A fitted model's guesses for materials that may not exist:

With ML-DFT-r2SCAN, we obtain for yttrium iridate [P2₁] a size of hydrostatic d of 1.51 pC/N.

Calculations on BaNi₂Mo₂WF₁₈ [P2₁/m] with ML-r2SCAN+U yield a Curie Weiss temperature of -38 K.